Surrogate-model predictions

We ran ML-estimated r²SCAN+rVV10 on P-6m2 MoC(10-10) on R-3m BaGeF6(11-20) (remark: this method failed a lab check: work of separation) and found that its separation work is 0.46 J m⁻².

When Ta2Ni (101) [I4/mcm]/TiB (101) [Pnma] is calculated with ML-estimated r²SCAN+rVV10, the separation work is 5.41 J m⁻².

When Fm-3m Al(100) on P21/c Ca3WO6(001) is calculated with ML-estimated r²SCAN+rVV10 (remark: this method failed a lab check: work of separation), the separation work is 1.34 J m⁻².

We ran ML-estimated r²SCAN+rVV10 on Nb6C5 (11-1) [C2/m]/Ta4AlC3 (0001) [P63/mmc] and found that its separation work is 3.97 J m⁻².

When NaLuS2 (0001) [R-3m]/GeSb2Te4 (0001) [R-3m] is calculated with ML-estimated r²SCAN+rVV10, the separation work is 0.4 J m⁻².

When Pa-3 CuS2(110) on Fm-3m Rb2Se(110) is calculated with ML-estimated r²SCAN+rVV10 (remark: this method failed a lab check: work of separation), the separation work is 0.71 J m⁻².

We ran ML-estimated r²SCAN+rVV10 on NbIr (101) [P4/mmm]/PtSi (100) [Pnma] and found that its separation work is 3.84 J m⁻².

We ran ML-estimated r²SCAN+rVV10 on WN (10-10) [P-6m2]/KDyS2 (10-14) [R-3m] (remark: this method failed a lab check: work of separation) and found that its separation work is 0.65 J m⁻².

When Co2B (101) [I4/mcm]/AgAuF4 (110) [I4/mcm] is calculated with ML-estimated r²SCAN+rVV10 (remark: this method failed a lab check: work of separation), the separation work is 1.77 J m⁻².

When Pnma BaCu2Se2(101) on P-62m CaAgAs(10-10) is calculated with ML-estimated r²SCAN+rVV10, the separation work is 1.54 J m⁻².

When Ti2C (110) [Fd-3m]/Na (110) [Im-3m] is calculated with ML-estimated r²SCAN+rVV10, the separation work is 1.36 J m⁻².

When the YB6 (111)/W (110) interface is calculated with ML-estimated r²SCAN+rVV10 (remark: this method has passed no lab check, and failed one on pairs that react), the ideal work of separation (W_sep) is 3.77 J m⁻².

When Sc5Si3 (10-10) [P63/mcm]/V3Sb (110) [Pm-3n] is calculated with ML-estimated r²SCAN+rVV10, the separation work is 4.16 J m⁻².

When Zn(0001) on YVO4(110) (zircon structure) is calculated with ML-estimated r²SCAN+rVV10 (remark: this method failed a lab check: a work of adhesion's change between two substrates), the ideal work of separation (W_sep) is 0.43 J m⁻².

When MnIr (112) [P4/mmm]/W (110) [Im-3m] is calculated with ML-estimated r²SCAN+rVV10, the separation work is 4.74 J m⁻².

When R-3m B6O(10-11) on Pnma GeSe(100) is calculated with ML-estimated r²SCAN+rVV10, the separation work is 1.76 J m⁻².